Approximate values from a learned model:

HgMo2O7 (P21/c), Hg and Mo on each other's sites, charge: 0 / ML-DFT-r2SCAN / formation energy of a pair of neighbouring anti-site defects: 3.56 eV
Ni5Sc (P6/mmm), Ni and Sc on each other's sites, charge: 0 / ML-DFT-r2SCAN / formation energy of a pair of neighbouring anti-site defects: 2.55 eV
Al17Ga3Mo11Au28 (P21/c), Mo and Au on each other's sites, charge: 0 / ML-DFT-r2SCAN / formation energy of a pair of neighbouring anti-site defects: 1.09 eV
Sc3Mg2Ga4 (C2/m), Sc and Ga on each other's sites, charge: 0 / ML-DFT-r2SCAN / formation energy of a pair of neighbouring anti-site defects: 2.15 eV
IrSi3Y3 (C2/m), Y and Ir on each other's sites, charge: 0 / ML-DFT-r2SCAN / formation energy of a pair of neighbouring anti-site defects: 3.88 eV
Ag8Bi7F32Nb (I4/mmm), Ag and Bi on each other's sites, charge: 0 / ML-DFT-r2SCAN / formation energy of a pair of neighbouring anti-site defects: 0.39 eV
In2TeO4 (I4/m), In and Te on each other's sites, charge: 0 / ML-r²SCAN+rVV10 / formation energy of a pair of neighbouring anti-site defects: 1.99 eV
B2Dy3Ta13 (P6/mmm), B and Ta on each other's sites, charge: 0 / ML-DFT-r2SCAN / formation energy of a pair of neighbouring anti-site defects: 2.74 eV
BOs2 (Fddd), B and Os on each other's sites, charge: 0 / ML-DFT-r2SCAN / formation energy of a pair of neighbouring anti-site defects: 5.08 eV
Ba2NbSi2 (Ibam), Nb and Ba on each other's sites, charge: 0 / ML-DFT-r2SCAN / formation energy of a pair of neighbouring anti-site defects: 3.75 eV
kappa-Mo4O3Zr9, Mo and Zr on each other's sites, charge: 0 / ML-DFT-r2SCAN / formation energy of a pair of neighbouring anti-site defects: 2.10 eV
La3Pd4Si4 (Immm), Si and Pd on each other's sites, charge: 0 / ML-DFT-r2SCAN / formation energy of a pair of neighbouring anti-site defects: 0.51 eV
V5Te4 (I4/m), Te and V on each other's sites, charge: 0 / ML-DFT-r2SCAN / formation energy of a pair of neighbouring anti-site defects: 4.93 eV
C2Mn2Zr (P-3m1), Zr and Mn on each other's sites, charge: 0 / ML-DFT-r2SCAN / formation energy of a pair of neighbouring anti-site defects: 2.48 eV
B2Co2Pu (I4/mmm), Co and B on each other's sites, charge: 0 / ML-DFT-r2SCAN / formation energy of a pair of neighbouring anti-site defects: 2.57 eV
ScFeN2O8 (P21/m), N and Sc on each other's sites, charge: 0 / ML-DFT-r2SCAN / formation energy of a pair of neighbouring anti-site defects: 4.64 eV
CaCdTe2 (P-4m2), Cd and Ca on each other's sites, charge: 0 / ML-r²SCAN+rVV10 / formation energy of a pair of neighbouring anti-site defects: -0.12 eV
BiCaClO2 (I4mm), Bi and Cl on each other's sites, charge: 0 / ML-DFT-r2SCAN / formation energy of a pair of neighbouring anti-site defects: 3.97 eV
Hf2N2O (P1), N and O on each other's sites, charge: 0 / ML-DFT-r2SCAN / formation energy of a pair of neighbouring anti-site defects: -0.11 eV
Ge2O5Tm2 (Pnma), Tm and Ge on each other's sites, charge: 0 / ML-DFT-r2SCAN / formation energy of a pair of neighbouring anti-site defects: 2.62 eV
chromium(III) selenide (C2/m), Cr and Se on each other's sites, charge: 0 / ML-r²SCAN+rVV10 / formation energy of a pair of neighbouring anti-site defects: 5.80 eV
B6BrClO20Pb12 (Pbcm), Br and O on each other's sites, charge: 0 / ML-r²SCAN+rVV10 / formation energy of a pair of neighbouring anti-site defects: 2.83 eV
BNbSb (P4/nmm), Sb and B on each other's sites, charge: 0 / ML-DFT-r2SCAN / formation energy of a pair of neighbouring anti-site defects: 4.10 eV
HgP2Sr2 (I4/mmm), Sr and P on each other's sites, charge: 0 / ML-r²SCAN+rVV10 / formation energy of a pair of neighbouring anti-site defects: 4.73 eV